AlN(0001)/La3In interface by ML-r2SCAN with HSE06 band edges (remark: this method failed a lab check) → barrier height ΦBn 2.36 eV
ZnTe(001)/Cr3Ga interface by ML-r2SCAN with HSE06 band edges (remark: this method failed a lab check) → barrier height ΦBn 1.37 eV
c-BN(110)/MgY interface by ML-r2SCAN with HSE06 band edges (remark: this method failed a lab check) → barrier height ΦBn 2.88 eV
Ge(100)/NiAs interface by ML-r2SCAN with HSE06 band edges (remark: this method failed a lab check) → barrier height ΦBn 0.60 eV
Si(110)/AuGa interface, with interfacial Zn by ML-r2SCAN with HSE06 band edges (remark: this method failed a lab check) → barrier height ΦBn 0.69 eV
Ge(111)/PtSn2 interface by ML-r2SCAN with HSE06 band edges (remark: this method failed a lab check) → barrier height ΦBn 0.71 eV
YRh on InGaP2(001) by ML-r2SCAN with HSE06 band edges (remark: this method failed a lab check) → barrier height ΦBn 0.54 eV
ZnO(0001)/YZn12 interface by ML-r2SCAN with HSE06 band edges (remark: this method failed a lab check) → barrier height ΦBn -0.54 eV
AlGaN2(0001)/Nb5Sb4 interface by ML-r2SCAN with HSE06 band edges (remark: this method failed a lab check) → barrier height ΦBn 1.37 eV
Ge(100)/W2B interface by ML-r2SCAN with HSE06 band edges (remark: this method failed a lab check) → barrier height ΦBn 0.56 eV
InP(100)/YGa interface by ML-r2SCAN with HSE06 band edges (remark: this method failed a lab check) → barrier height ΦBn 0.10 eV
ZnTe(001)/CoSi interface by ML-r2SCAN with HSE06 band edges (remark: this method failed a lab check) → barrier height ΦBn 1.32 eV
Rh2Ge on diamond(111) by ML-r2SCAN with HSE06 band edges (remark: this method failed a lab check) → barrier height ΦBn 4.27 eV
AlGaN2(10-10)/Ti5Sn3 interface by ML-r2SCAN with HSE06 band edges (remark: this method failed a lab check) → barrier height ΦBn 1.38 eV
Mo2N on AlGaN2(0001) by ML-r2SCAN with HSE06 band edges (remark: this method failed a lab check) → barrier height ΦBn 1.81 eV
ZnTe(110)/SrSi interface by ML-r2SCAN with HSE06 band edges (remark: this method failed a lab check) → barrier height ΦBn 0.65 eV
O-terminated diamond(111)/CuTe interface by ML-r2SCAN with HSE06 band edges (remark: this method failed a lab check) → barrier height ΦBn 3.82 eV
O-terminated diamond(110)/WRh3 interface by ML-r2SCAN with HSE06 band edges (remark: this method failed a lab check) → barrier height ΦBn 3.49 eV
ZnS(110)/Ti2Cu3 interface by ML-r2SCAN with HSE06 band edges (remark: this method failed a lab check) → barrier height ΦBn 1.10 eV
H-terminated diamond(100)/Zr2Ni interface by ML-r2SCAN with HSE06 band edges (remark: this method failed a lab check) → barrier height ΦBn 4.07 eV
GaAs(100)/Cr3Ga interface by ML-r2SCAN with HSE06 band edges (remark: this method failed a lab check) → barrier height ΦBn 0.68 eV
AlGaN2(000-1)/Hf interface by ML-r2SCAN with HSE06 band edges (remark: this method failed a lab check) → barrier height ΦBn 1.00 eV
Gd3Si5 on ZnO(0001) by ML-r2SCAN with HSE06 band edges (remark: this method failed a lab check; 4f levels left out) → barrier height ΦBn -0.68 eV
La2Ni3 on 4H-SiC(0001) by ML-r2SCAN with HSE06 band edges (remark: this method failed a lab check) → barrier height ΦBn 1.20 eV
c-BN(001)/ScNi5 interface by ML-r2SCAN with HSE06 band edges (remark: this method failed a lab check) → barrier height ΦBn 3.58 eV
CdZnTe2(110)/ScH2 interface by ML-r2SCAN with HSE06 band edges (remark: this method failed a lab check) → barrier height ΦBn 0.37 eV
diamond(100)/NiP interface by ML-r2SCAN with HSE06 band edges (remark: this method failed a lab check) → barrier height ΦBn 4.44 eV
Si(111)/TaMoN interface, with interfacial Pt by ML-r2SCAN with HSE06 band edges (remark: this method failed a lab check) → barrier height ΦBn 0.57 eV
O-terminated diamond(100)/RuZn3 interface by ML-r2SCAN with HSE06 band edges (remark: this method failed a lab check) → barrier height ΦBn 3.46 eV
AlGaN2(10-10)/NbCr2 interface by ML-r2SCAN with HSE06 band edges (remark: this method failed a lab check) → barrier height ΦBn 1.57 eV
SiGe(100)/CrB interface by ML-r2SCAN with HSE06 band edges (remark: this method failed a lab check) → barrier height ΦBn 0.70 eV
c-BN(001)/Ta5Si3 interface by ML-r2SCAN with HSE06 band edges (remark: this method failed a lab check) → barrier height ΦBn 3.10 eV